Formula & Space group & Method & Result \\
\hline
La$_3$CoC$_3$ & Cmcm & ML-DFT (r2SCAN) & N(E$_F$) 0.393 per eV per atom \\
Fe$_5$Co$_4$Si & C2/m & ML-DFT (r2SCAN) & Debye sound velocity v$_D$ 4.30 km/s \\